Surrogate-model predictions

Compound & Theory & Remark & Work of separation W_sep [J/m2] \\
\hline
Al-terminated 312 MAX-type titanium aluminum carbide 312 (0001) covered by beryllium(0001) & ML-r2SCAN+rVV10 & this method has passed no lab check, and failed one on pairs that react & 2.6 \\
orthorhombic Cs2P3(001)/orthorhombic Si2CN4(100) & ML-r2SCAN+rVV10 & - & 0.3 \\
cubic ruthenium aluminide (100)/cubic YMg(100) & ML-r2SCAN+rVV10 & - & 4.3 \\
alumina(11−20) (corundum type) covered by cobalt aluminide (110) & ML-r2SCAN+rVV10 & this method failed a lab check: a work of adhesion's change between two substrates & 1.8 \\
Pm-3m Ni3Ge(110) on P3112 V6C5(0001) & ML-r2SCAN+rVV10 & - & 5 \\
tetragonal Ga2AsP(100) [zincblende (110)]/tetragonal tin dioxide (100) & ML-r2SCAN+rVV10 & - & 1.1 \\
tetragonal Ta2Se(001)/cubic hafnium dodecaboride (100) & ML-r2SCAN+rVV10 & - & 0.7 \\
C2/m Hf2Te(001) on Pm-3m FeNi3(100) & ML-r2SCAN+rVV10 & - & 2.4 \\
tetragonal dimolybdenum boride (211)/α-Ta(110) & ML-r2SCAN+rVV10 & - & 5.7 \\
cubic Laves phase ZrW2(110)/chalcopyrite silver aluminum telluride (110) & ML-r2SCAN+rVV10 & this method failed a lab check: work of separation & 2.4 \\
orthorhombic niobium monoboride (001)/rhombohedral AgScO2(0001) & ML-r2SCAN+rVV10 & this method failed a lab check: work of separation & 2.3 \\
Pb(001) on Si3N4(10−10) (α-silicon nitride structure) & ML-r2SCAN+rVV10 & this method failed its lab check & 1.3 \\
tetragonal dicobalt boride (110)/cubic LaCd(110) & ML-r2SCAN+rVV10 & - & 3.6 \\
Fm-3m Pd(100) on R-3 Mo3Te4(10-11) & ML-r2SCAN+rVV10 & - & 2 \\
I-42d AgInS2(110) on P-3m1 SrMg2Sb2(0001) & ML-r2SCAN+rVV10 & - & 0.9 \\
hcp osmium(0001)/B2 VTc(110) & ML-r2SCAN+rVV10 & - & 6.6 \\
Pm-3m Ni3Si(100) on Cmc21 Bi2SiO5(100) & ML-r2SCAN+rVV10 & this method failed a lab check: work of separation & 2.1 \\
Pm-3m YAg(110) on P-3m1 Nd2O2Se(0001) & ML-r2SCAN+rVV10 & this method failed a lab check: work of separation & 1.4 \\
rhombohedral alumina(0001)/orthorhombic barium chloride (001) & ML-r2SCAN+rVV10 & - & 1.3 \\
Pm-3m NiAl(110) on Cmce BaB2Se6(001) & ML-r2SCAN+rVV10 & this method failed a lab check: work of separation & 0.6 \\
Fm-3m Pt(100) on P63/mmc Nb2GaC(0001) & ML-r2SCAN+rVV10 & - & 6.7 \\
Fm-3m Co2FeSi(110) on P21/c MoO2(100) & ML-r2SCAN+rVV10 & - & 2 \\
orthorhombic Nb5B6(010)/orthorhombic LiC(101) & ML-r2SCAN+rVV10 & this method failed a lab check: work of separation & 2.5 \\
antiperovskite Ti3InN(100)/cubic SnF3(100) & ML-r2SCAN+rVV10 & this method failed a lab check: work of separation & 3.2 \\
orthorhombic V6Si5(011)/orthorhombic Pt2Ge3(100) & ML-r2SCAN+rVV10 & - & 3.1 \\
Pm-3m MgPd(110) on Pnma PtGe(101) & ML-r2SCAN+rVV10 & - & 2.5 \\
R-3m Ba3V2O8(0001) on P41212 TeO2(101) & ML-r2SCAN+rVV10 & - & 0.6 \\
hcp osmium(10-10)/orthorhombic ditungsten carbide (101) & ML-r2SCAN+rVV10 & - & 5.2 \\
trigonal zirconium ditelluride (0001)/antifluorite diiridium phosphide (111) & ML-r2SCAN+rVV10 & - & 1.5 \\
tetragonal MnGa(001)/CsCl-type NdZn(111) & ML-r2SCAN+rVV10 & - & 2.9 \\
orthorhombic scandium monogermanide (111)/rhombohedral copper indium oxide (01-12) & ML-r2SCAN+rVV10 & this method failed a lab check: work of separation & 1.3 \\
tetragonal pentaniobium trisilicide (100)/CsCl-type TmTl(100) & ML-r2SCAN+rVV10 & - & 3.1 \\